## Na₂TiF₆ (P4₂/mnm, no. 136)
ML-r2SCAN shifted to the HSE06 gap results
index of refraction along c at a wavelength of 589 nm: 1.5

## Pd3Pt3Sn2Si (P-1)
ML-r²SCAN results
DOS at EF with SOC: 0.26 per eV per atom